Machine-learning estimates, not calculations

[ML-estimated r²SCAN+rVV10] Pnma NiSi(111) on P-1 In4Sn3O12(01-1) (remark: this method failed a lab check: work of separation): ideal work of separation = 2.24 J m-2
[ML-estimated r²SCAN+rVV10] CuAu3(111) on a BaNb7O9(001) substrate: ideal work of separation = 1.21 J m-2
[ML-estimated r²SCAN+rVV10] Ga2AsP(112) [zincblende (110)] on an YCrO3(001) substrate: ideal work of separation = 1.61 J m-2
[ML-estimated r²SCAN+rVV10] Fd-3m ZnAl2S4(111) on Fm-3m HgF2(111): ideal work of separation = 1.47 J m-2
[ML-estimated r²SCAN+rVV10] I-42m Cu2WS4(001) on I-42m Cu2ZnGeS4(001): ideal work of separation = 0.65 J m-2
[ML-estimated r²SCAN+rVV10] Ni2In3(0001) on a Cu2SnTe3(101) substrate: ideal work of separation = 1.54 J m-2
[ML-estimated r²SCAN+rVV10] P213 CoSi(111) on P63/mmc Ti2AlC(0001): ideal work of separation = 5.07 J m-2
[ML-estimated r²SCAN+rVV10] Au(001)/Nb-terminated 211 MAX-structured Nb2AlC(0001) (remark: this method has passed no lab check, and failed one on pairs that react): ideal work of separation = 4.38 J m-2
[ML-estimated r²SCAN+rVV10] t-HfO2(101) on a Ge2Sb2Te5(0001) substrate: ideal work of separation = 0.38 J m-2
[ML-estimated r²SCAN+rVV10] WB2(10-12) on a MoSi2(101) substrate: ideal work of separation = 3.17 J m-2
[ML-estimated r²SCAN+rVV10] Imm2 SrSi6N8(100) on I4/mmm Ba3In2O6(001): ideal work of separation = 1.44 J m-2
[ML-estimated r²SCAN+rVV10] Ru(10-10) on a Ta(110) substrate: ideal work of separation = 6.28 J m-2
[ML-estimated r²SCAN+rVV10] Ti2O(0001) on a ZrC(100) substrate: ideal work of separation = 3.62 J m-2
[ML-estimated r²SCAN+rVV10] LaNi2(110) on a MoP(10-11) substrate: ideal work of separation = 3.18 J m-2
[ML-estimated r²SCAN+rVV10] HfN(100) on a Nb3B4(001) substrate: ideal work of separation = 5.41 J m-2
[ML-estimated r²SCAN+rVV10] YGa2(10-11) on a Cd(0001) substrate: ideal work of separation = 1.48 J m-2
[ML-estimated r²SCAN+rVV10] TiGa3(101) on a Bi2Ru2O7(111) substrate: ideal work of separation = 3.04 J m-2
[ML-estimated r²SCAN+rVV10] Co(0001)/molybdenum disilicide-structured MoSi2(110) (remark: this method has passed no lab check, and failed one on pairs that react): ideal work of separation = 4.08 J m-2
[ML-estimated r²SCAN+rVV10] body-centered cubic W(110) on a WN(10-12) substrate: ideal work of separation = 5.29 J m-2
[ML-estimated r²SCAN+rVV10] Co2FeSi(100) on a Co2FeAl(100) substrate: ideal work of separation = 6.37 J m-2
[ML-estimated r²SCAN+rVV10] P4/nmm ThOS(001) on Fm-3m Na2O(111): ideal work of separation = 0.31 J m-2
[ML-estimated r²SCAN+rVV10] Cu(111) on a LuRh2(110) substrate: ideal work of separation = 3.33 J m-2
[ML-estimated r²SCAN+rVV10] V3Si(110) on a BaZnF4(010) substrate (remark: this method failed a lab check: work of separation): ideal work of separation = 0.98 J m-2
[ML-estimated r²SCAN+rVV10] YB2(11-20) on a PrOI(001) substrate (remark: this method failed a lab check: work of separation): ideal work of separation = 0.46 J m-2
[ML-estimated r²SCAN+rVV10] CuInO2(01-12) on an AlGaN2(010) [wurtzite (10-10)] substrate: ideal work of separation = 1.44 J m-2
[ML-estimated r²SCAN+rVV10] Im-3m Ir3Ge7(110) on I4/mmm In(101): ideal work of separation = 1.73 J m-2
[ML-estimated r²SCAN+rVV10] Pm-3m BaNbO3(111) on Pm-3m BaZrO3(100) (remark: this method failed a lab check: work of separation): ideal work of separation = 1.73 J m-2
[ML-estimated r²SCAN+rVV10] Zr5Al3C(0001) on a Sr2NI(0001) substrate (remark: this method failed a lab check: work of separation): ideal work of separation = 0.84 J m-2
[ML-estimated r²SCAN+rVV10] BaSnF6(11-20) on a Ca2ZnN2(001) substrate: ideal work of separation = 0.67 J m-2
[ML-estimated r²SCAN+rVV10] ScPd3(111) on an YZn(110) substrate: ideal work of separation = 3.18 J m-2
[ML-estimated r²SCAN+rVV10] SrGa4(112) on a cubic CdS(110) substrate (remark: this method failed a lab check: work of separation): ideal work of separation = 0.98 J m-2
[ML-estimated r²SCAN+rVV10] rhombohedral Ga2O3(10-11) on a ZnCN2(100) substrate: ideal work of separation = 0.99 J m-2